Estimates from a network trained on simulations (not calculations):

ML-r2SCAN meta-GGA run on Cu3Hg3Te4S2 (C2, No. 5) finished: bulk modulus = 54 GPa
ML-r2SCAN+rVV10 run on amorphous Ga35Zn35In30 oxide (remark: a learned potential made the glass) finished: Young's modulus = 102 GPa
ML-r2SCAN+rVV10 run on K2CaI2Br2 (I4/mmm, No. 139) finished: mean electron mass = 0.40 m_e
ML-r2SCAN meta-GGA run on Sr2CdUO6 (Fm-3m, No. 225) finished: shear modulus = 41.9 GPa
ML-r2SCAN+rVV10 run on Ag (111)/LaPO4 (001) stack (remark: this method failed a lab check) finished: work of separation = 0.57 J/m²
ML-r2SCAN meta-GGA run on Sr5AgGe10Au6 (R3m, No. 160) finished: shear modulus = 25.9 GPa
ML-r2SCAN meta-GGA run on Ca4InFeO7 (P63/mmc) finished: bulk modulus = 124 GPa
ML-r2SCAN meta-GGA run on CaSc2Ru (P4/mmm, No. 123), Sc_Ca + Ca_Sc antisite pair, charge: 0 finished: energy to exchange two nearby atoms = 0.68 eV
ML-r2SCAN meta-GGA run on Os3Ir gate on a-HfSiO4 (remark: a learned potential made the glass) finished: unrelaxed work of separation = 1.09 J/m²
ML-r2SCAN meta-GGA run on amorphous Si0.65Mg0.35O1.65 (remark: a learned potential made the glass) finished: formation energy = -2.91 eV/atom
ML-r2SCAN meta-GGA run on Sr2CuRuO6 (I4/m, No. 87), Cu_Ru + Ru_Cu antisite pair, charge: 0 finished: energy to exchange two nearby atoms = 1.20 eV
ML-r2SCAN meta-GGA run on Ti8Ni2Pd2NO (P-3c1) finished: phonon-limited resistivity at 300 K = 121 μΩ cm
ML-r2SCAN meta-GGA run on MgZrSi2O7 (C2), (11-1) surface finished: surface energy = 1.47 J/m2
ML-DFT (PBEsol) run on (10-14) CePd3Ga8 surface (R-3m, No. 166) finished: surface energy = 1.15 J/m2
ML-r2SCAN+rVV10 run on full-Heusler Co2FeGa (111) on a hexagonal AlN (10-10) substrate (remark: this method failed a lab check) finished: work of separation = 2.66 J/m²
ML-r2SCAN+rVV10 run on amorphous W47Sn47Sb6 oxide (remark: a learned potential made the glass) finished: formation energy = -1.96 eV/atom